Estimates from a network trained on simulations for known or invented materials:

At the ML-HSE level, oxygen-site iodine in calcium pyrotantalate (space group C2/m) (remark: further charges may be stable) shows a transition level ε(0/+1) measured from the VBM of 4.41 eV.
According to ML-r²SCAN, ZnO(10-10) with a LaC$_2$ overlayer has an interfacial energy per unit area (γ$_{int}$) of -1.89 J m-2.